1. a-Er0.5Ga0.5O0.91N0.39/gallium nitride: ML-r2SCAN with hybrid band edges (remark: a learned potential made the glass; this method failed a lab check; 4f levels left out) electron tunneling barrier 0.7 eV
2. a-Sc0.7Nb0.3O1.8/Si3Ge: ML-r2SCAN with hybrid band edges (remark: a learned potential made the glass; this method failed a lab check) electron tunneling barrier 1.0 eV
3. a-Sr0.7Zr0.3O1.3/silicon: ML-r2SCAN with hybrid band edges (remark: a learned potential made the glass; this method failed a lab check) electron tunneling barrier 1.3 eV
4. a-Nd0.6Zr0.4O1.03N0.44/gallium nitride: ML-r2SCAN with hybrid band edges (remark: a learned potential made the glass; this method failed a lab check; 4f levels left out) electron tunneling barrier 1.0 eV
5. a-Hf0.9Ta0.1O1.49N0.37/1L molybdenum ditelluride: ML-r2SCAN with hybrid band edges (remark: a learned potential made the glass; this method failed a lab check) electron tunneling barrier 1.4 eV
6. a-Ta0.7Ga0.3O2.2/gallium nitride: ML-r2SCAN with hybrid band edges (remark: a learned potential made the glass; this method failed a lab check) electron tunneling barrier 1.5 eV
7. a-Ti0.6Y0.4O1.8/1L tungsten disulfide: ML-r2SCAN with hybrid band edges (remark: a learned potential made the glass; this method failed a lab check) electron tunneling barrier 1.2 eV
8. a-B0.6Hf0.4O1.7/1L molybdenum ditelluride: ML-r2SCAN with hybrid band edges (remark: a learned potential made the glass; this method failed a lab check) electron tunneling barrier 2.1 eV
9. a-Hf0.6Sc0.4O1.54N0.17/gallium antimonide: ML-r2SCAN with hybrid band edges (remark: a learned potential made the glass; this method failed a lab check) electron tunneling barrier 2.1 eV
10. a-Be0.7Sr0.3O/gallium nitride: ML-r2SCAN with hybrid band edges (remark: a learned potential made the glass; this method failed a lab check) electron tunneling barrier 2.0 eV
11. a-Ta0.7Bi0.3O2.2/4H-SiC: ML-r2SCAN with hybrid band edges (remark: a learned potential made the glass; this method failed a lab check) electron tunneling barrier 0.2 eV
12. a-Si0.9Al0.1O1.19N0.51/1L tungsten diselenide: ML-r2SCAN with hybrid band edges (remark: a learned potential made the glass; this method failed a lab check) electron tunneling barrier 1.9 eV
13. a-Si0.9Tb0.1O1.95/4H-SiC: ML-r2SCAN with hybrid band edges (remark: a learned potential made the glass; this method failed a lab check; 4f levels left out) electron tunneling barrier 2.7 eV
14. a-Ge0.9Al0.1O1.95/gallium nitride: ML-r2SCAN with hybrid band edges (remark: a learned potential made the glass; this method failed a lab check) electron tunneling barrier 1.1 eV
15. a-Zn0.8Hf0.2O1.2/SiGe3: ML-r2SCAN with hybrid band edges (remark: a learned potential made the glass; this method failed a lab check) electron tunneling barrier 0.4 eV
16. a-Hf0.9La0.1O1.67N0.19/4H-SiC: ML-r2SCAN with hybrid band edges (remark: a learned potential made the glass; this method failed a lab check) electron tunneling barrier 0.6 eV
17. a-Nb0.9Zn0.1O2.35/gallium nitride: ML-r2SCAN with hybrid band edges (remark: a learned potential made the glass; this method failed a lab check) electron tunneling barrier 0.8 eV
18. a-Ga0.9Hf0.1O1.33N0.15/gallium nitride: ML-r2SCAN with hybrid band edges (remark: a learned potential made the glass; this method failed a lab check) electron tunneling barrier 0.5 eV
19. amorphous La0.9Sr0.1O1.45 on 4H-SiC: ML-r2SCAN with hybrid band edges (remark: a learned potential made the glass; this method failed a lab check) electron tunneling barrier -0.1 eV
20. amorphous Si0.9Mg0.1O1.9 on Si3Ge: ML-r2SCAN with hybrid band edges (remark: a learned potential made the glass; this method failed a lab check) electron tunneling barrier 3.2 eV
21. a-Sr0.7Ga0.3O1.15/4H-SiC: ML-r2SCAN with hybrid band edges (remark: a learned potential made the glass; this method failed a lab check) electron tunneling barrier -0.3 eV
22. amorphous AlNbO4 on Si: ML-r2SCAN with hybrid band edges (remark: a learned potential made the glass; this method failed a lab check) electron tunneling barrier 0.5 eV
23. a-N0.9Hf0.1O2.45/4H-SiC: ML-r2SCAN with hybrid band edges (remark: a learned potential made the glass; this method failed a lab check) electron tunneling barrier 2.0 eV
24. a-Dy0.8Y0.2O1.5/indium antimonide: ML-r2SCAN with hybrid band edges (remark: a learned potential made the glass; this method failed a lab check; 4f levels left out) electron tunneling barrier 2.9 eV